Properties predicted by machine learning for materials that may not exist.

Within ML-r2SCAN, NaZr2Ag3Se6 in C2/m (remark: without LO-TO splitting) is found to have a highest phonon wavenumber at q = 0 (without LO–TO splitting) of 226 cm^-1.
Within ML-r²SCAN+rVV10, the (11-1) surface of C4Li4N4O2Sn in P21/c (from the bulk band edges) is found to have an ionization potential of 6.06 eV.
Ti10Cd3S19 in P42/mnm was studied in ML-HSE06, where its estimated E_gap equals 0.56 eV.
Within ML-r²SCAN+rVV10, Cr2Se2BrCl in C2/m is found to have a ΔE_f of -1.07 eV per atom.
Within ML-r²SCAN+rVV10, P-4m2 InGaP2(100) [zincblende (110)] on R-3m CuInO2(11-20) (remark: this method failed a lab check) is found to have a work of interfacial separation of 1.18 J/m^2.
Within ML-RPBE, a (110)-oriented surface of Ru2CrPb in Fm-3m is found to have an E_ad of H using RPBE of -0.57 eV.
the Ir(100)/ML GaSe contact was studied in ML-r²SCAN+rVV10 with HSE06 band edges (remark: this method failed a lab check), where its E_c − E_F at the interface equals 1.11 eV.
Within ML-r²SCAN+rVV10, Fm-3m Rh(110) on a Pm-3m YPd3(111) substrate (remark: this method failed a lab check) is found to have a work of interfacial separation of 3.84 J/m^2.
VOs on amorphous HfSiO4 was studied in ML-r2SCAN (remark: a learned potential made the glass), where its unrelaxed interfacial separation energy per unit area equals 1.95 J/m^2.
A dilute Ga solute in Hf in P63/mmc was studied in ML-r2SCAN, where its dissolution energy from the elemental solute equals -0.61 eV.
Within ML-r²SCAN+rVV10, K2GeGaSn4 in P21 is found to have a bulk modulus B of 35.8 GPa.
the interface between La3Sb and amorphous Al2O3, with 4.5 interfacial O atoms per nm² was studied in ML-r2SCAN (remark: a learned potential made the glass), where its unrelaxed interfacial separation energy per unit area equals 3.08 J/m^2.
Within ML-r2SCAN, NpCo2Si2 in I4/mmm is found to have an estimated E_gap of 0.00 eV.
SrCuO in P3 was studied in ML-r2SCAN, where its average linear thermal expansivity at T = 300 K equals 12.9 10⁻⁶/K.
amorphous Al48P45Ni7 was studied in ML-r2SCAN (remark: a learned potential made the glass), where its formation energy per atom (E_form) equals -0.46 eV per atom.
Within ML-r²SCAN with HSE06's shift, amorphous Ge49Sb11S16Te24 (remark: a learned potential made the glass; this method failed a lab check) is found to have an estimated Tauc bandgap E_g of 0.40 eV.
Within an ML model of the study of adsorption in HSE06+D4 (starting from r²SCAN's structures), a (211)-oriented surface of FeIr3 in P4/mmm is found to have a HSE06-D4 adsorption energy of CO of -2.43 eV.
A neutral O vacancy in Ca16TiSn15O48 in P-1 (O-rich) was studied in ML-r2SCAN, where its ΔE_f equals 4.63 eV.
Ca24V15O60(TaO4) in R3m was studied in ML-HSE06, where its estimated E_gap equals 5.22 eV.
Within ML-DD-RSH-CAM, Pm on the Sr site (Pm_Sr) in Sr5As2S2 in R-3m (remark: further charges may be stable; 4f levels left out) is found to have a (+/0) thermodynamic transition level above the valence band edge of 2.07 eV.
Within ML-r2SCAN, Ge/Sr site exchange in Sr3GeO5 in P4/ncc (charge: 0) is found to have a close anti-site pair energy of 5.08 eV.
Within ML-DD-RSH-CAM, Pt on As's site in CoGa3As2Te2 in P-4m2 (remark: further charges may be stable) is found to have a (0/-) thermodynamic transition level above the valence band edge of 0.55 eV.
NaAl3 in P4/mbm was studied in ML-HSE06, where its ΔE_f equals 0.08 eV per atom.
Ga/W site exchange in GaNbWO6 in P1 (charge: 0) was studied in ML-r²SCAN+U, where its close anti-site pair energy equals 1.43 eV.